Compound & Theory & Remark & Predicted Tauc gap [eV] \\
\hline
amorphous Cr90Nb10 oxide & ML-r2SCAN with HSE06's shift & a learned potential made the glass; this method failed a lab check & 3.70 \\
melt-quenched amorphous Se$_{24}$S$_{76}$ & ML-r2SCAN with HSE06's shift & a learned potential made the glass; this method failed a lab check & 2.17 \\
melt-quenched amorphous In$_{16}$S$_9$Ga$_6$Te$_{69}$ & ML-r2SCAN with HSE06's shift & a learned potential made the glass; this method failed a lab check & 0.73 \\
melt-quenched amorphous Sb$_{17}$Te$_{83}$ & ML-r2SCAN with HSE06's shift & a learned potential made the glass; this method failed a lab check & 0.48 \\
melt-quenched amorphous 98ZrO$_2$–2In$_2$O$_3$ (mol%) & ML-r2SCAN with HSE06's shift & a learned potential made the glass; this method failed a lab check & 4.99 \\
amorphous Al64S36 & ML-r2SCAN with HSE06's shift & a learned potential made the glass; this method failed a lab check & 2.20 \\
melt-quenched amorphous 71HfO$_2$–21.9Ta$_2$O$_5$–7.1Nb$_2$O$_5$ (mol%) & ML-r2SCAN with HSE06's shift & a learned potential made the glass; this method failed a lab check & 4.56 \\
amorphous Hf55Si34Co11 oxynitride with 50% N & ML-r2SCAN with HSE06's shift & a learned potential made the glass; this method failed a lab check & 3.51 \\
amorphous As50Sb10Ag40 & ML-r2SCAN with HSE06's shift & a learned potential made the glass; this method failed a lab check & 0.55 \\
melt-quenched amorphous 30Ga$_2$O$_3$–46.2TiO$_2$–23.8La$_2$O$_3$ (mol%) & ML-r2SCAN with HSE06's shift & a learned potential made the glass; this method failed a lab check & 4.55 \\
melt-quenched amorphous 90.1SiO$_2$–9.9K$_2$O (mol%) & ML-r2SCAN with HSE06's shift & a learned potential made the glass; this method failed a lab check & 6.79 \\
melt-quenched amorphous Hf$_{0.9}$Ti$_{0.1}$O$_{0.979}$N$_{0.68}$ & ML-r2SCAN with HSE06's shift & a learned potential made the glass; this method failed a lab check & 3.19 \\
melt-quenched amorphous Hf$_{24}$Se$_{62}$Te$_{14}$ & ML-r2SCAN with HSE06's shift & a learned potential made the glass; this method failed a lab check & 1.57 \\
melt-quenched amorphous 80TiO$_2$–15SrO–5HfO$_2$ (mol%) & ML-r2SCAN with HSE06's shift & a learned potential made the glass; this method failed a lab check & 4.15 \\
melt-quenched amorphous 49ZnO–44SiO$_2$–7MgO (mol%) & ML-r2SCAN with HSE06's shift & a learned potential made the glass; this method failed a lab check & 4.04 \\
melt-quenched amorphous Hf$_{0.5}$Al$_{0.32}$Sc$_{0.18}$O$_{1.295}$N$_{0.304}$ & ML-r2SCAN with HSE06's shift & a learned potential made the glass; this method failed a lab check & 4.17 \\
melt-quenched amorphous 65.3Al$_2$O$_3$–34.7GeO$_2$ (mol%) & ML-r2SCAN with HSE06's shift & a learned potential made the glass; this method failed a lab check & 4.80 \\
melt-quenched amorphous Ge$_{31}$Sb$_{15}$Se$_{35}$Te$_{19}$ & ML-r2SCAN with HSE06's shift & a learned potential made the glass; this method failed a lab check & 0.78 \\
melt-quenched amorphous 37.9B$_2$O$_3$–31.7TiO$_2$–30.3PbO (mol%) & ML-r2SCAN with HSE06's shift & a learned potential made the glass; this method failed a lab check & 4.01 \\
melt-quenched amorphous Al$_7$Te$_{58}$Ga$_{35}$ & ML-r2SCAN with HSE06's shift & a learned potential made the glass; this method failed a lab check & 1.00 \\
melt-quenched amorphous 34.7Nb$_2$O$_5$–30.6B$_2$O$_3$–34.7HfO$_2$ (mol%) & ML-r2SCAN with HSE06's shift & a learned potential made the glass; this method failed a lab check & 4.41 \\
melt-quenched amorphous Si$_{0.74}$Hf$_{0.13}$Al$_{0.13}$O$_{1.156}$N$_{0.519}$ & ML-r2SCAN with HSE06's shift & a learned potential made the glass; this method failed a lab check & 4.63 \\
melt-quenched amorphous 56.1La$_2$O$_3$–22.8HfO$_2$–14.6ZrO$_2$–6.5Sc$_2$O$_3$ (mol%) & ML-r2SCAN with HSE06's shift & a learned potential made the glass; this method failed a lab check & 5.15 \\
melt-quenched amorphous 57.5SiO$_2$–19.8Al$_2$O$_3$–12MgO–10.8HfO$_2$ (mol%) & ML-r2SCAN with HSE06's shift & a learned potential made the glass; this method failed a lab check & 6.29 \\